| Crystal | Space group | Theory | r2SCAN band gap before spin-orbit correction [eV] |
|---|---|---|---|
| Sr3CdTiO6 | R-3c | ML-r²SCAN | 3.42 |
| C₈H₁₂N₂O₄S₂Zn | No. 4 | ML-r²SCAN | 4.18 |
| Al₄SnO₈ | No. 12 | ML-r²SCAN | 4.19 |
| LiAgCl₂ | No. 122 | ML-r²SCAN | 3.11 |
| Na₈Mo₃H₅N₃ | No. 2 | ML-r²SCAN | 0.67 |
| Ag₃TaSe₃O | No. 160 | ML-r²SCAN | 1.63 |
| O₄H₁₀CuIN₂ | No. 12 | ML-r²SCAN | 1.85 |
| CuZnSc₂GaO₆ | No. 10 | ML-r²SCAN | 1.91 |
| KPb₂NpO₆ | No. 14 | ML-r²SCAN | 1.15 |
| Cs₂KP | No. 194 | ML-r²SCAN | 0.55 |
| Sr₃In₄As₆O₁₈ | No. 140 | ML-r²SCAN | 3.31 |
| BaB4Si2O10(OH)2 | Cc | ML-r²SCAN | 6.32 |